compound & space group & case & theory & remark & result \\
\hline
TbInZrS₅ (terbium indium zirconium sulfide) & C2 & (111) surface & an ML model of the study of adsorption in HSE06+D4 (starting from r2SCAN+rVV10's structures) & - & ΔE_ads(CO) at the HSE06-D4 level -0.72 eV \\
Th₄VGe₂Mo₆C₁₀ & P3̄m1 & (0001) surface & ML-DFT (LDA) & - & surface energy 1.74 J/m^2 \\
Mg₃Dy₂Zr₂SiO₁₂ & I4₁/acd & - & ML-r2SCAN+U, with HSE06's ε∞ & - & static dielectric constant ε_0 13.8 \\
magnesium sulfide/Si₀.₈₇₅Ge₀.₁₂₅ heterojunction, pseudomorphic on GaAs(110) & - & - & ML-HSE06 with spin–orbit coupling & this method failed a lab check & conduction band offset (Si₀.₈₇₅Ge₀.₁₂₅ relative to MgS) -0.66 eV \\
orthorhombic ScAlN₂ (010) [wurtzite (10-10)] grown on tetragonal Cu₂CdSnTe₄ (101) & - & - & ML-r2SCAN+rVV10 with HSE06 band edges & - & valence band offset (ScAlN₂ relative to Cu₂CdSnTe₄) -1.44 eV \\
In₀.₆₈₇₅Ga₀.₃₁₂₅As₀.₆₈₇₅Sb₀.₃₁₂₅/In₀.₆₂₅Al₀.₃₇₅P heterojunction, pseudomorphic on GaSb(110) & - & - & ML-HSE06 with spin–orbit coupling & this method failed a lab check & conduction band offset (In₀.₆₂₅Al₀.₃₇₅P relative to In₀.₆₈₇₅Ga₀.₃₁₂₅As₀.₆₈₇₅Sb₀.₃₁₂₅) 0.42 eV \\
ordered Ga₂Sn₀.₅Ge₀.₅Te₄ & P1̄ & - & ML-DFT-HSE06 & - & predicted energy gap 1.19 eV \\
Fm-3m Au(100) on Pnnm FeAs2(101) & - & - & ML-r2SCAN+rVV10 with HSE06 band edges & this method failed a lab check & n-SBH 0.77 eV \\
potassium niobate/SrSn₀.₅Ti₀.₅O₃ heterojunction, pseudomorphic on NdScO₃(001) & - & - & an ML model of a dielectric-dependent hybrid with spin–orbit coupling & this method failed a lab check & conduction band offset (SrSn₀.₅Ti₀.₅O₃ relative to KNbO₃) 1.85 eV \\
LaRh₂Zn₂B (lanthanum rhodium zinc boride) & P4/mmm & - & ML-DFT-r2SCAN & - & electron-phonon resistivity at 300 K 26.6 μΩ·cm \\
Na2Cu2NiTeSe6 & C2/m & (201) surface & ML-DFT-PBEsol & - & work function 4.85 eV \\
amorphous As57Y43 oxynitride with 38% N & - & - & an ML model of a learned potential & - & density 4.77 g/cm3 \\
Sr₃Cu₂O₄Br₂ in bilayer form & - & - & ML-r2SCAN+rVV10 & this method failed a lab check & energy per unit area required to separate the layers 0.317 J/m^2 \\
PtZn/InAlAs₂ (001) Schottky junction & - & - & ML-DFT-r2SCAN & - & interface energy per unit area 0.76 J/m^2 \\
ReOsGaGe2 & I4mm & - & ML-r2SCAN+rVV10 & - & bulk modulus B 214 GPa \\
InGaAs₂ channel with an a-Zn₀.₈Si₀.₂O₁.₂ dielectric & - & - & ML-r2SCAN with hybrid band edges & a learned potential made the glass; this method failed a lab check & conduction band offset (Zn₀.₈Si₀.₂O₁.₂ relative to InGaAs₂) 1.11 eV \\
CoPSe & Pmn2₁ & - & ML-DFT-HSE06 & - & predicted energy gap 0.14 eV \\
ZnGa(CN₂)N & Pmn2₁ & - & ML-r2SCAN+rVV10 & - & predicted energy gap 2.71 eV \\
FrCuThS₃ (francium copper thorium sulfide) & Cmcm & - & ML-r2SCAN+rVV10 and HSE06 & - & static dielectric constant ε_0 11.0 \\
cubic barium oxide (100) on top of tetragonal SrCu₂O₂ (100) & - & - & ML-r2SCAN+rVV10 & this method failed a lab check & work per unit area to separate the interface into two free surfaces 1.20 J/m^2 \\
Ra₃In₄O₉ (radium indium oxide) & R3̄m & Sn dopant on an In site, at the allowed chemical potentials that minimize its formation energy & ML-r2SCAN with HSE06 band edges & further charges may be stable & energy of defect formation with the Fermi level at the gap centre -1.08 eV \\
cubic lithium antimonide (100) covered by hexagonal Ti₂GaN (0001), fit 3 & - & - & ML-r2SCAN+rVV10 with HSE06 band edges & this method failed a lab check & n-SBH 0.11 eV \\
trigonal lanthanum oxide (0001) grown on cubic rubidium hexachlorostannate (111) & - & - & ML-r2SCAN+rVV10 with HSE06 band edges & - & valence band offset (La₂O₃ relative to Rb₂SnCl₆) 1.98 eV \\
Cd₂P₂O₇ & P1̄ & (11̄0) surface, from the bulk band edges & ML-DFT-HSE06 & - & ionization potential (IP) 8.67 eV \\